A fitted model's guesses for possibly hypothetical materials (not first-principles results)

When Sb2Se3 (101)/t-HfO2 (001) is calculated with ML-r²SCAN+rVV10 with HSE06 band edges, the valence band step from HfO2 to Sb2Se3 is 2.83 eV.
We ran ML-HSE06 with spin–orbit coupling on the junction between In0.8125Ga0.1875As0.6875P0.3125 and In0.8125Al0.1875As0.75P0.25 on InP(001) (remark: this method failed a lab check) and found that its valence band step from In0.8125Al0.1875As0.75P0.25 to In0.8125Ga0.1875As0.6875P0.3125 is 0.07 eV.
When Y3CuGeSe7 (P6_3, no. 173) is calculated with ML-r²SCAN+rVV10, the lattice contribution to the thermal conductivity at 300 K (directional average, single isotope per element, r2SCAN + BTE) is 1.30 W m⁻¹ K⁻¹.
When Al hopping between interstitial positions in Fe-Ga-Al compound FeGa2Al (P6_3/mmc, no. 194) (path: the easiest) is calculated with ML-r²SCAN on a learned potential's paths, the migration energy is 0.61 eV.